Within ML-DFT (r2SCAN), Nb4Fe3Cu in P4/mmm is found to have a Debye temperature of 341 K.